A fitted model's guesses for possibly hypothetical materials (not simulated directly).

Crystal; Space group; Functional; Mean sound speed [km/s]
LaYPdGa; F-43m; ML-r²SCAN; 1.8
BaY4Ag5; P4/mmm; ML-r²SCAN; 2.1
Hf4Nb2Ni11SnW2; I4/mmm; ML-r²SCAN; 2.8
FeAl5S; P4/mmm; ML-r²SCAN; 4.4